Approximate values from a learned model for known or invented materials (not simulated directly).

Crystal; Symmetry; Case; Theory; Remark; Result
MnZnSiO4; R-3; -; ML-r2SCAN+U+rVV10; -; hole mass 11.7 m_e
Y5AgS8; I-4; (312) surface; ML-DFT (r2SCAN); -; ionization energy 5.51 eV
TlYP4O12; P21; -; ML-DFT (r2SCAN); -; mean electron effective mass 1.52 m_e
amorphous S42Si16Te31Se11; -; -; ML-r2SCAN+D3; a learned potential made the glass; formation energy -0.27 eV/atom
crystalline V3Pt gate on hafnium silicate; -; -; ML-DFT (r2SCAN); "a learned potential made the glass; this method failed a lab check"; effective work function 4.31 eV
NiLaIO6 (2-1-12) surface; P312; from the bulk band edges; ML-hybrid DFT (HSE06); -; ionization energy 7.42 eV
PaCuPb2S5; Cmc21; -; ML-DFT (r2SCAN); -; formation energy -1.03 eV/atom
ordered PTe0.5Se0.5; R3m; -; ML-r2SCAN+rVV10; -; formation energy 0.13 eV/atom